Surrogate-model predictions

ML-predicted HSE06 predicts that the 1NN complex of C on the O sublattice with Ta on the Sn sublattice in rutile SnO2 has a fixed-charge binding energy (q = +5) of -1.1 eV.
surrogate HSE06 predicts that one Nb atom in place of a host Zn atom as a nearest neighbour of the Zn vacancy in zinc-blende ZnSe has a binding energy with pair and constituents neutral of 1.89 eV.
ML-HSE06 gives interstitial Fe as a nearest neighbour of an extra Cr atom between lattice sites in wurtzite GaN a binding energy with pair and constituents neutral of 0.77 eV.
surrogate HSE06 gives a complex of an empty O lattice site and interstitial N at nearest-neighbour separation in α-quartz SiO2 a binding energy for v_O(0) + N_i(+1) → v_O–N_i(+1) of 3.95 eV.